According to ML-DFT (r2SCAN), CaY₂Co₆B₈ [Cm] has a bulk modulus of 173 GPa.
According to ML-r2SCAN+rVV10, GaNb3O6(PO4)2 [C2/m] has a bulk modulus of 139 GPa.
According to ML-r2SCAN+U, Cu₅Co₄AlO₁₀ [R3̄m] has a bulk modulus of 200 GPa.
At the ML-DFT (r2SCAN) level, Nb₃RuPt₂ [Pmma] shows a bulk modulus of 245 GPa.
According to ML-DFT (r2SCAN), YInS₃ [P4₂/nmc] has a bulk modulus of 64 GPa.
At the ML-DFT (r2SCAN) level, Nb8SiTe [Pmma] shows a bulk modulus of 143 GPa.
According to ML-DFT (r2SCAN), CuAgAu₃ [C2/m] has a bulk modulus of 139 GPa.
At the ML-DFT (r2SCAN) level, Ag₂SrSnS₄ [R3c] shows a bulk modulus of 44.1 GPa.
At the ML-r2SCAN+rVV10 level, Cs₃AlP₂ [P2₁/c] shows a bulk modulus of 17.2 GPa.
At the ML-DFT (r2SCAN) level, BaMg2IrGa [P4/mmm] shows a bulk modulus of 61 GPa.
According to ML-r2SCAN+rVV10, ErAs [Fm-3m] has a bulk modulus of 89 GPa.
At the ML-DFT (r2SCAN) level, YCoSn [P-6m2] shows a bulk modulus of 79 GPa.